Read every value below as a machine-learned estimate of what the stated method would give, not as a calculation or measurement. Some random noise has been added.

For copper at an interstitial site at the TiSb/Si(100) interface (remark: an idealized interface), the interface segregation energy (lowest-energy interface site minus semiconductor bulk site) expected from ML-estimated r²SCAN is -1.1 eV.
For reference, the ML-estimated r²SCAN segregation energy per dopant atom for nitrogen at an interstitial site sitting between the Pt₃Pb (relaxed from COD 1523554) film and the Si(100) surface (remark: an idealized interface) is -1.8 eV.
The value we adopt for the ML-estimated r²SCAN segregation energy (energy change on moving the dopant from inside the semiconductor to its most stable interface site) of a single arsenic atom replacing Si at the interface that Si(100) forms with EuSi₂ (ThSi2 type) (remark: an idealized interface) is -1.8 eV.
When the fluorine interstitial at the interface that SiGe(100) forms with a-Y₂O₃ (remark: an idealized interface; a learned potential made the glass) is treated with ML-estimated r²SCAN, the segregation energy per dopant atom is -2.25 eV.
Here the interfacial segregation energy (energy at the preferred interface site, taking the semiconductor interior as zero) for the Nb_i defect at the interface between Ti₅Si₃ and SiGe(100) (remark: an idealized interface) is given by ML-estimated r²SCAN as -2.15 eV.
Question: For one gold atom in an interstitial position located at the Si(100)/a-Ta₀.₆Si₀.₄O₂.₃ boundary (remark: an idealized interface; a learned potential made the glass), what is the segregation energy (dopant energy at the best interface site minus that inside the semiconductor) in ML-estimated r²SCAN? Answer: about -0.8 eV.
For interstitial platinum at the plane of contact between a-Lu₀.₈Ti₀.₂O₁.₆ and Si(100) (remark: an idealized interface; a learned potential made the glass), the dopant segregation energy at the ML-estimated r²SCAN level of theory is about -0.20 eV.
The best-site segregation energy (interface minus semiconductor interior) that ML-estimated r²SCAN assigns to aluminum occupying one Si site in the interfacial region of MgPd/Si(111) (remark: an idealized interface) is about -1.5 eV.
For iron at an interstitial site at the interface between a-Ga₀.₇La₀.₃O₁.₅ and Si(100) (remark: an idealized interface; a learned potential made the glass), the best-site segregation energy expected from ML-estimated r²SCAN is -0.1 eV.
Going by ML-estimated r²SCAN, the segregation energy for an interstitial boron atom sitting between the Sr (fcc) film and the SiGe(100) surface (remark: an idealized interface) should be -3.3 eV.
We report the ML-estimated r²SCAN interface segregation energy (referenced to the dopant inside the semiconductor, negative if the best interface site attracts it) for the Pd_i defect at the Si(110) face beneath a layer of Rh₂Si (Co2Si type) (remark: an idealized interface) as -1.60 eV.
ML-estimated r²SCAN | the ScIr₂/Ge(111) heterointerface hosting bismuth occupying one Ge site (remark: an idealized interface) | segregation energy (final minus initial energy as the dopant leaves the semiconductor interior for the best interface site) | -1.2 eV
